Surrogate-model predictions for real and hypothetical materials (not first-principles results).

We ran ML-r²SCAN on YbNiAl2 in Imm2 and found that its permittivity at 633 nm (ε1) is -4.

We ran ML-r²SCAN on Zn3In18Ga2Sn in P-3m1 and found that its permittivity at 633 nm (ε1) is -42.

When U5Si2As in I4/mcm is calculated with ML-r²SCAN, the permittivity at 633 nm (ε1) is -1.

When DyTi2Be4Cu in C2/m, #12 is calculated with ML-r²SCAN, the permittivity at 633 nm (ε1) is -2.

We ran ML-r²SCAN on Mg2NiIn in P4/mmm and found that its permittivity at 633 nm (ε1) is -15.

When Ho2Hf2Zn in P4/mbm, #127 is calculated with ML-r²SCAN, the permittivity at 633 nm (ε1) is -2.

We ran ML-r²SCAN on LaPdTeZn in R3m and found that its permittivity at 633 nm (ε1) is 5.

We ran ML-r²SCAN on HfTiCa2 in P63mc and found that its permittivity at 633 nm (ε1) is -6.